Machine-learning estimates for known or invented materials

We ran ML-r2SCAN meta-GGA on cubic Al2Si2O7 [Fd-3m, #227] and found that its total intensity of the IR-active modes is 9921 km/mol.

When monoclinic CsHTeOF4 [P2_1, #4] is calculated with ML-r2SCAN meta-GGA, the total intensity of the IR-active modes is 4072 km/mol.

When monoclinic CsTlS2O8 [C2/c, #15] is calculated with ML-r2SCAN meta-GGA, the total intensity of the IR-active modes is 7677 km/mol.

We ran ML-r2SCAN+rVV10 and r2SCAN on Na3Sb [P63/mmc] and found that its total intensity of the IR-active modes is 538 km/mol.

When ScVO3 [Pnma] is calculated with ML-r2SCAN+U and HSE06, the total intensity of the IR-active modes is 5378 km/mol.

When orthorhombic NaCaPO4 [Cmcm, #63] is calculated with ML-r2SCAN meta-GGA, the total intensity of the IR-active modes is 3836 km/mol.

When monoclinic GdHoGe2S7 [P2_1, #4] is calculated with ML-r2SCAN meta-GGA, the total intensity of the IR-active modes is 3677 km/mol.

When trigonal Li2SnF6 [P321, #150] is calculated with ML-r2SCAN meta-GGA, the total intensity of the IR-active modes is 2257 km/mol.

When orthorhombic MgSnO2 [Pna2_1, #33] is calculated with ML-r2SCAN meta-GGA, the total intensity of the IR-active modes is 2854 km/mol.

We ran ML-r2SCAN+rVV10 and r2SCAN on ZnYCuSe3 [Cmcm] and found that its total intensity of the IR-active modes is 1350 km/mol.

When monoclinic SrCdGa2TeO8 [C2, #5] is calculated with ML-r2SCAN meta-GGA, the total intensity of the IR-active modes is 7456 km/mol.

We ran ML-r2SCAN+rVV10 and r2SCAN on Cs20Si8Te4SeS [Cm] and found that its total intensity of the IR-active modes is 2973 km/mol.